Estimates, from a fitted model

For each compound: ML-estimated elastic constant c11 [GPa]; ML-estimated ΔH_f [eV per atom]; ML-estimated coefficient of linear thermal expansion [ppm/K]; ML-estimated thermal conductivity [W/(m K)]; ML-estimated polycrystalline bulk modulus [GPa]
Cs2YAgI6: 27.4, -1.5, 30.2, 0.332, 15.1
YB (yttrium boride): 186, -0.55, 8.7, 30.0, 91
Os2Co: 553, 0.07, 7.0, 49.3, 333
Zn0.2Mn2.8O4: 248, -2.0, 8.7, 4.27, 172
In4RbCsSO10: 127, -1.9, 14.0, 1.74, 80
TbGe12Ru4 [Im-3]: 223, -0.33, 11.0, 3.14, 135
Al-Ga compound Al0.9Ga0.1: 114, -0.05, 21.3, 116, 76
Al2Pb2O7: 284, -2.0, 6.2, 4.66, 182
Ti2FeB2 (titanium iron boride): 427, -0.8, 8.0, 39.8, 214
Nb-Zr compound Nb0.25Zr0.75: 129, -0.06, 8.2, 13.6, 98
Sb2Te1.3Se1.7: 80, -0.20, 16.1, 0.91, 42.5
SrAgBiS3 (strontium silver bismuth sulfide): 84, -1.0, 15.7, 0.54, 46.5
Cs3BiO3 (cesium bismuth oxide) [P213]: 35.5, -1.5, 25.6, 0.58, 20.4
Fe-Mn compound Fe0.43Mn0.57: 164, -0.03, 14.7, 12.4, 120
Al2Mg3C3O12: 288, -2.6, 10.2, 4.72, 125
Y3Sb4Ge3: 132, -0.76, 13.2, 12.3, 74